Neural-network predictions for possibly hypothetical materials (not calculations)

K$_2$YbMoO$_4$(PO$_4$) [No. 73], (011) slab, from the bulk band edges by ML-hybrid DFT (HSE06) -> valence band maximum below the vacuum level 7.1 eV
β-Ga$_2$O$_3$($\bar{2}$01) with an YTe overlayer by ML-DFT (r2SCAN) -> interface energy -3.6 J m-2
W$_3$Rh/a-Al$_2$O$_3$ interface by ML-DFT (r2SCAN) (remark: a learned potential made the glass) -> rigid work of separation 2.2 J m-2
CsCaCrCl$_6$ [No. 149] by ML-r2SCAN+U+rVV10 -> hole eff. mass 15 m0
Rb$_2$MgMnH$_6$ [No. 164] by ML-DFT (r2SCAN) -> enthalpy of formation -0.2 eV/atom
Al$_{0.0625}$Ga$_{0.9375}$As$_{0.4375}$P$_{0.5625}$/Ga$_{0.5}$Al$_{0.5}$As interface on GaAs(001) by ML-HSE06 + spin-orbit coupling (remark: this method failed a lab check) -> conduction band discontinuity ΔE$_c$ (positive if higher in the second layer) 0.1 eV
Ge$_{54}$Se$_{39}$S$_7$ glass by an ML model of a learned potential -> mass density (ρ) 4.5 g/cm3
Sr$_3$Ge$_2$ [No. 96] by ML-DFT (r2SCAN) -> effective mass of electrons 0.9 m0